Estimated by a model fitted to DFT

Ccce AuSn4(110) on Pm-3m ScAl3(100) | surrogate r2SCAN+rVV10 | work of interfacial separation: 1.94 J/m^2